Estimated by a model fitted to DFT

R3m Sb2TeSe2(0001) on P63/mmc WS2(0001); surrogate r²SCAN+rVV10; work of separation 0.28 J/m²
ZrSiS (001) [P4/nmm] with a SrMg (110) [Pm$\bar{3}$m] overlayer; surrogate r²SCAN+rVV10; work of separation 1.18 J/m²
SrZrO$_3$ (101) [Pnma] with a Ba$_2$ZrO$_4$ (001) [I4/mmm] overlayer; surrogate r²SCAN+rVV10; work of separation 2.54 J/m²
La$_2$O$_2$S (0001) [P$\bar{3}$m1] with a Hf$_2$Ge (112) [I4/mcm] overlayer; surrogate r²SCAN+rVV10 (remark: this method failed a lab check: work of separation); work of separation 1.63 J/m²
Na$_2$Se (111) [Fm$\bar{3}$m] with a RhF$_3$ (01$\bar{1}$2) [R$\bar{3}$c] overlayer; surrogate r²SCAN+rVV10; work of separation 1.09 J/m²
MgTiO$_3$ (01$\bar{1}$2) [R$\bar{3}$] with a ZrO$_2$ (100) [P4$_2$/nmc] overlayer; surrogate r²SCAN+rVV10; work of separation 2.16 J/m²
P63/mcm Hf5Si3(0001) on Fm-3m Co2MnAl(111); surrogate r²SCAN+rVV10; work of separation 4.56 J/m²
CdTe (100) [F$\bar{4}$3m] with a ScSb (100) [Fm$\bar{3}$m] overlayer; surrogate r²SCAN+rVV10 (remark: this method failed a lab check: work of separation); work of separation 0.43 J/m²
P6/mmm YB2(11-20) on Fm-3m Co2MnSi(110); surrogate r²SCAN+rVV10; work of separation 3.21 J/m²
CdO (100) [Fm$\bar{3}$m] with a WSi$_2$ (101) [I4/mmm] overlayer; surrogate r²SCAN+rVV10 (remark: this method failed a lab check: work of separation); work of separation 1.85 J/m²
Mo (100) [Im$\bar{3}$m] with a Nb$_3$Sn (111) [Pm$\bar{3}$n] overlayer; surrogate r²SCAN+rVV10; work of separation 4.65 J/m²
P63/mmc Dy(10-11) on Pm-3n Nb3Sn(111); surrogate r²SCAN+rVV10; work of separation 2.91 J/m²
Sb$_2$S$_3$ (100) [Pnma] with a Co$_2$MnAl (110) [Fm$\bar{3}$m] overlayer; surrogate r²SCAN+rVV10 (remark: this method failed a lab check: work of separation); work of separation 1.7 J/m²
TiAl (110) [P4/mmm] with a TiRu (100) [Pm$\bar{3}$m] overlayer; surrogate r²SCAN+rVV10; work of separation 5.03 J/m²
GaN (110) [F$\bar{4}$3m] with a Hf$_5$Al$_3$N (10$\bar{1}$0) [P6$_3$/mcm] overlayer; surrogate r²SCAN+rVV10 (remark: this method failed a lab check: work of separation); work of separation 3.03 J/m²
Pt$_3$Si (10$\bar{1}$) [C2/m] with a MoSi$_2$ (001) [I4/mmm] overlayer; surrogate r²SCAN+rVV10; work of separation 3.45 J/m²
P4/nmm Ta2Se(001) on Fd-3m HfMo2(100); surrogate r²SCAN+rVV10; work of separation 1.9 J/m²
Au (001)/LiGaO$_2$ (010) interface; surrogate r²SCAN+rVV10 (remark: this method failed a lab check: a work of adhesion's change between two substrates); work of separation 0.96 J/m²
Cu$_2$HgGeS$_4$ (001) [I$\bar{4}$2m] with a TiIr$_3$ (110) [Pm$\bar{3}$m] overlayer; surrogate r²SCAN+rVV10 (remark: this method failed a lab check: work of separation); work of separation 2.35 J/m²
Fd-3m La2Hf2O7(110) on Pm-3m K3AuO(110); surrogate r²SCAN+rVV10; work of separation 0.94 J/m²
Sb (0001)/rock salt-type TaN (110) interface; surrogate r²SCAN+rVV10 (remark: this method has passed no lab check, and failed one on pairs that react); work of separation 1.54 J/m²
Fm-3m Rh2P(110) on Pnma ZrGe(110); surrogate r²SCAN+rVV10; work of separation 3.16 J/m²
LiH (100) [Fm$\bar{3}$m] with an IrO$_2$ (110) [P4$_2$/mnm] overlayer; surrogate r²SCAN+rVV10 (remark: this method failed a lab check: work of separation); work of separation 2.55 J/m²
HfIr$_3$ (100) [Pm$\bar{3}$m] with a NbGa$_3$ (101) [I4/mmm] overlayer; surrogate r²SCAN+rVV10; work of separation 4.72 J/m²
R-3m Sb(01-15) on P42/mnm MgF2(100); surrogate r²SCAN+rVV10 (remark: this method failed a lab check: work of separation); work of separation 0.17 J/m²
Ge$_2$ON$_2$ (110) [Cmc2$_1$] with a RbTmS$_2$ (10$\bar{1}$4) [R$\bar{3}$m] overlayer; surrogate r²SCAN+rVV10; work of separation 1.09 J/m²
P63/mmc V2GaC(0001) on Pnma SrZnO2(001); surrogate r²SCAN+rVV10 (remark: this method failed a lab check: work of separation); work of separation 3.59 J/m²
GaN (11$\bar{2}$0) [P6$_3$mc] with a MgB$_2$ (10$\bar{1}$0) [P6/mmm] overlayer; surrogate r²SCAN+rVV10 (remark: this method failed a lab check: work of separation); work of separation 2.51 J/m²
Fm-3m Ni(110) on Immm K2PtS2(011); surrogate r²SCAN+rVV10 (remark: this method failed a lab check: work of separation); work of separation 1.44 J/m²
BiPO$_4$ (10$\bar{1}$0) [P3$_1$21] with a CaSO$_4$ (100) [Cmcm] overlayer; surrogate r²SCAN+rVV10; work of separation 0.97 J/m²
Co (100) [Fm$\bar{3}$m] with a Co$_2$B (211) [I4/mcm] overlayer; surrogate r²SCAN+rVV10; work of separation 4.55 J/m²
P63/mcm Hf5Ge3(0001) on F-43m InP(111)B; surrogate r²SCAN+rVV10 (remark: this method failed a lab check: work of separation); work of separation 3.06 J/m²